Rough figures, taken from calculations and perturbed at random

Compound, Case, Theory, Energy released by the reaction Ti_Al(+1) + Zn_Al(0) → Ti_Al–Zn_Al(+1) [eV]
α-Al2O3, Ti_Al-Zn_Al complex, approximate HSE06, 0.8